Approximate values from a learned model for known or invented materials.

When Ba3Al2O6 (I4/mmm, no. 139) is calculated with ML-r2SCAN, the r2SCAN electronic dielectric constant is 3.79.

We ran ML-r2SCAN on Ag8Ge (I4/mmm, no. 139) and found that its predicted E_g is 0.00 eV.

We ran ML-r2SCAN on the neutral Ta vacancy (VTa) in Ta4Pd3Te16 (C2/m, no. 12) (Ta-rich chemical potentials) and found that its ΔE_f is 3.10 eV.

When D88 Ti5Si3(10-11) grown on sillenite Bi12SiO20(100) is calculated with ML-r2SCAN+rVV10 (remark: this method failed a lab check), the ideal work of separation is 3.49 J m-2.

When Mg8Al16In3Ag21 (R-3m, no. 166) is calculated with ML-r2SCAN, the plasma frequency is 4.57 eV.

When TaNi2 on GaAs(110) is calculated with ML-r2SCAN with HSE06 band edges (remark: this method failed a lab check), the electron Schottky barrier is 0.54 eV.

We ran ML-r2SCAN+rVV10 on melt-quenched amorphous SiHfZrOxNy (Si:Hf:Zr = 41:35:24, O:N = 93:7) (remark: a learned potential made the glass) and found that its Young's modulus is 109 GPa.

When MgPtCrO3 (P1, no. 1) is calculated with ML-r2SCAN+U, the ΔE_f is -2.02 eV per atom.